Learned estimates of DFT results:

We ran ML-r²SCAN+rVV10 on amorphous Sn29S44Se27 (remark: a learned potential made the glass) and found that its mass density is 4.11 g/cm^3. We ran an ML model of a dielectric-dependent hybrid with spin–orbit coupling on BaHf0.25Ti0.75O3/KNbO3 on LaAl0.25Sc0.75O3(001) (remark: this method failed a lab check) and found that its conduction band offset ΔEc (positive if lower in BaHf0.25Ti0.75O3) is -0.49 eV. When the neutral oxygen vacancy in Al15Fe9O32 (C2/m, no. 12) (oxygen chemical potential at its upper limit) is calculated with ML-r2SCAN meta-GGA, the defect formation enthalpy ΔHf is 5.37 eV. When LiV4FeO8 (F-43m) is calculated with ML-r²SCAN+U, the bulk modulus B is 177 GPa. When BrFY (P4/nmm, no. 129) is calculated with ML-r2SCAN meta-GGA, the ε∞ is 4.79. When amorphous Zr12Co52S36 is calculated with ML-r2SCAN meta-GGA (remark: a learned potential made the glass), the static dielectric constant is 17.2. When an isolated Ga impurity in elemental antimony (Fm-3m, no. 225) is calculated with ML-r2SCAN meta-GGA, the enthalpy of dissolution of the solute from its elemental form is 0.13 eV. We ran ML-r²SCAN+rVV10 on R-3m RbLaO2(10-14) grown on I4/m Ta4N5(001) (remark: this method failed a lab check) and found that its W_sep is 1.55 J/m^2. We ran ML-HSE06 with spin–orbit coupling on a CdS0.0625Se0.9375/In0.9375Al0.0625As heterostructure (substrate: InP(001)) (remark: this method failed a lab check) and found that its conduction band offset ΔEc (positive if lower in CdS0.0625Se0.9375) is -0.05 eV. When substitutional zinc on the magnesium site in magnesium diselenite (Pbcn, no. 60) (defect formation energy minimized over growth conditions) is calculated with ML-r²SCAN with HSE06 band edges (remark: further charges may be stable), the midgap formation energy is 0.23 eV. We ran ML-r2SCAN meta-GGA on Fe4Sc3Ta (Im-3m, no. 229) and found that its shear modulus G is 55 GPa. We ran an ML model of a learned potential on Se-Ga-Sb-Si glass (16 at.% Ga, 14 at.% Sb and 8 at.% Si, balance Se) and found that its mass density is 4.52 g/cm^3. When Al2CoFeO6 (Cm, no. 8) is calculated with ML-HSE06 hybrid DFT, the formation energy per atom is -2.32 eV per atom. When Zr3Ir in contact with InGaAs2(110) is calculated with ML-r2SCAN meta-GGA, the interface energy E_int is -0.45 J/m^2. When the Cu_Si + Si_Cu antisite pair in tricopper silicide (Pnma, no. 62) (charge: 0) is calculated with ML-r2SCAN meta-GGA, the formation energy of a close antisite pair is 0.89 eV. When the Ag_Cd + Cd_Ag antisite pair in AgAlCd2S4 (Pmn2_1, no. 31) (charge: 0) is calculated with ML-r2SCAN meta-GGA, the formation energy of a close antisite pair is 0.36 eV.